{"compound": "Ag(111) in contact with YTaO₄(−111) (M′-fergusonite type)", "method": "ML-r2SCAN+rVV10 with HSE06 band edges", "electron barrier height [eV]": 1.7}
{"compound": "Fe(110) in contact with KCl(110) (rock salt type)", "method": "ML-r2SCAN+rVV10 with HSE06 band edges", "electron barrier height [eV]": 2.2}
{"compound": "Nb(110) on Ca-ended CaSnO3(010) (orthorhombic perovskite structure)", "method": "ML-r2SCAN+rVV10 with HSE06 band edges", "electron barrier height [eV]": 0.0}
{"compound": "Fe(110) in contact with LaOBr(001) (matlockite type)", "method": "ML-r2SCAN+rVV10 with HSE06 band edges", "electron barrier height [eV]": 1.3}
{"compound": "Mo(110) in contact with BiOCl(001) (matlockite type)", "method": "ML-r2SCAN+rVV10 with HSE06 band edges", "electron barrier height [eV]": -0.1}
{"compound": "Ni(001) in contact with LaOBr(001) (matlockite type)", "method": "ML-r2SCAN+rVV10 with HSE06 band edges", "electron barrier height [eV]": 1.4}
{"compound": "Ru(0001) in contact with SrSnO₃(001) (orthorhombic perovskite type)", "method": "ML-r2SCAN+rVV10 with HSE06 band edges", "electron barrier height [eV]": 0.3}
{"compound": "Y(0001) in contact with AlF₃(10−10) (rhombohedral trifluoride type)", "method": "ML-r2SCAN+rVV10 with HSE06 band edges", "electron barrier height [eV]": 2.7}
{"compound": "Ag(001) in contact with CaMoO₄(112) (scheelite type)", "method": "ML-r2SCAN+rVV10 with HSE06 band edges", "electron barrier height [eV]": 0.6}
{"compound": "Pb(111) on Bi2O3(−101) (bismite structure)", "method": "ML-r2SCAN+rVV10 with HSE06 band edges", "electron barrier height [eV]": 1.4}
{"compound": "Be(0001) in contact with BaO-terminated BaZrO₃(001) (cubic perovskite type)", "method": "ML-r2SCAN+rVV10 with HSE06 band edges", "electron barrier height [eV]": 2.3}
{"compound": "CuPd(110) in contact with MoO₃(100) (molybdite type)", "method": "ML-r2SCAN+rVV10 with HSE06 band edges", "electron barrier height [eV]": 0.4}
{"compound": "CuZn(110) in contact with Sr-terminated SrHfO₃(010) (orthorhombic perovskite type)", "method": "ML-r2SCAN+rVV10 with HSE06 band edges", "electron barrier height [eV]": 2.7}
{"compound": "La(001) on BaF2(111) (fluorite structure)", "method": "ML-r2SCAN+rVV10 with HSE06 band edges", "electron barrier height [eV]": 1.5}
{"compound": "Ca(111) in contact with Al-terminated LiAlO₂(101) (γ-LiAlO2 type)", "method": "ML-r2SCAN+rVV10 with HSE06 band edges", "electron barrier height [eV]": 1.9}
{"compound": "Os(0001) in contact with ZnF₂(110) (rutile type)", "method": "ML-r2SCAN+rVV10 with HSE06 band edges", "electron barrier height [eV]": 2.0}
{"compound": "TiAl(101) in contact with LaInO₃(001) (orthorhombic perovskite type)", "method": "ML-r2SCAN+rVV10 with HSE06 band edges", "electron barrier height [eV]": 0.7}
{"compound": "CoAl(110) on LaInO3(001) (orthorhombic perovskite structure)", "method": "ML-r2SCAN+rVV10 with HSE06 band edges", "electron barrier height [eV]": 1.3}
{"compound": "Mo(110) on TiO2-ended BaTiO3(001) (cubic perovskite structure)", "method": "ML-r2SCAN+rVV10 with HSE06 band edges", "electron barrier height [eV]": 0.0}
{"compound": "Co(0001) in contact with ThO₂(110) (fluorite type)", "method": "ML-r2SCAN+rVV10 with HSE06 band edges", "electron barrier height [eV]": 3.0}
{"compound": "Al(001) in contact with Ta₃N₅(011) (pseudobrookite type)", "method": "ML-r2SCAN+rVV10 with HSE06 band edges", "electron barrier height [eV]": 0.1}
{"compound": "Pb(111) in contact with Ca-terminated CaTiO₃(010) (orthorhombic perovskite type)", "method": "ML-r2SCAN+rVV10 with HSE06 band edges", "electron barrier height [eV]": 1.2}
{"compound": "TiAl(101) in contact with LiYF₄(101) (scheelite type)", "method": "ML-r2SCAN+rVV10 with HSE06 band edges", "electron barrier height [eV]": 3.3}
{"compound": "Pt(001) in contact with ZnWO₄(010) (wolframite type)", "method": "ML-r2SCAN+rVV10 with HSE06 band edges", "electron barrier height [eV]": 1.2}
{"compound": "Ru(0001) in contact with KMgF₃(110) (cubic perovskite type)", "method": "ML-r2SCAN+rVV10 with HSE06 band edges", "electron barrier height [eV]": 3.6}
{"compound": "Rh(001) on PbWO4(101) (scheelite structure)", "method": "ML-r2SCAN+rVV10 with HSE06 band edges", "electron barrier height [eV]": 2.2}
{"compound": "Cd(0001) in contact with TiO2-terminated SrTiO₃(001) (cubic perovskite type)", "method": "ML-r2SCAN+rVV10 with HSE06 band edges", "electron barrier height [eV]": 0.2}
{"compound": "CoAl(110) in contact with LiNbO₃(11−20) (lithium niobate type)", "method": "ML-r2SCAN+rVV10 with HSE06 band edges", "electron barrier height [eV]": 0.9}
{"compound": "CuAu(101) in contact with HfO₂(210) (polar orthorhombic hafnia structure)", "method": "ML-r2SCAN+rVV10 with HSE06 band edges", "electron barrier height [eV]": 3.0}
{"compound": "Rh(001) on TiO2-ended BaTiO3(001) (cubic perovskite structure)", "method": "ML-r2SCAN+rVV10 with HSE06 band edges", "electron barrier height [eV]": 0.4}
{"compound": "CuZn(110) in contact with YOF(0001) (rhombohedral oxyfluoride type)", "method": "ML-r2SCAN+rVV10 with HSE06 band edges", "electron barrier height [eV]": 3.2}
{"compound": "Bi(0001) in contact with La-terminated La₂SiO₅(010) (X1 oxyorthosilicate type)", "method": "ML-r2SCAN+rVV10 with HSE06 band edges", "electron barrier height [eV]": 2.9}